These calculated values have been blurred a little, so none is exact.

With exchange and correlation described by approximate r2SCAN, the energy relative to the main interface site (in place of Ge, in the second atomic layer of Ge) for a substitutional Be impurity (Ge or Si site) at the Ge-on-Si(001) interface (2D concentration of 1.69×10¹⁴ atoms per cm²) is 0.0 eV.
At the approximate r2SCAN level, the energy relative to the main interface site (in place of Ga, in the seventh atomic layer of GaAs) for Al- or Ga-site Sc at the Al$_{0.25}$Ga$_{0.75}$As-on-GaAs(001) interface (2D concentration of 1.56×10¹⁴ atoms per cm²) is 0.0 eV.
For Ga- or In-site Fe at the In$_{0.25}$Ga$_{0.75}$N-on-GaN(0001) interface (2D concentration of 2.85×10¹⁴ atoms per cm²) (remark: a nearly equal site gives another shift), approximate HSE06 gives the energy relative to the main interface site (in place of Ga, in the second atomic layer of In0.25Ga0.75N) as about 0.0 eV.
For the energy relative to the main interface site (in place of Si, in the second atomic layer of Si) for In substituting for Si at the interface between GaP and the Si(001) substrate (2D concentration of 1.69×10¹⁴ atoms per cm²), the approximate r2SCAN value is 0.77 eV.
Evaluating the energy relative to the main interface site (in place of N, in the first atomic layer of AlN) for carbon occupying the nitrogen site at the boundary between the AlN layer and the underlying GaN(0001) (2D concentration of 2.85×10¹⁴ atoms per cm²) with approximate r2SCAN gives 0.90 eV.
In this work, the energy relative to the main interface site (in place of Ga, in the third atomic layer of GaAs) for Al- or Ga-site Mn at the Al$_{0.25}$Ga$_{0.75}$As-on-GaAs(001) interface (2D concentration of 1.56×10¹⁴ atoms per cm²) at the approximate HSE06 level is about 0.00 eV.
Applied to Mn in place of Al or Ga at the interface of AlN on GaN(0001) (2.85×10¹⁴ per cm²) (remark: a nearly equal site gives another shift), approximate r2SCAN gives the energy relative to the main interface site (in place of Ga, in the interior of GaN) as 0.0 eV.
Entry for Al replacing Ge or Si at the interface between Si$_{0.75}$Ge$_{0.25}$ and the Si(001) substrate (2D concentration of 1.69×10¹⁴ atoms per cm²) (remark: the alloy is an ordered stand-in): approximate r2SCAN energy relative to the main interface site (in place of Si, in the interior of Si) = about 0.16 eV.
The short answer is that the approximate HSE06 energy relative to the main interface site (in place of Ge, in the interior of Ge) for a substitutional Sb impurity (Ge or Si site) at the Ge-on-Si(110) interface (2D concentration of 1.59×10¹⁴ atoms per cm²) is -0.01 eV.
For the energy relative to the main interface site (in place of N, in the first atomic layer of AlN) of oxygen occupying the nitrogen site at the boundary between the AlN layer and the underlying GaN(0001) (2D concentration of 2.85×10¹⁴ atoms per cm²), approximate r2SCAN yields about 0.3 eV.
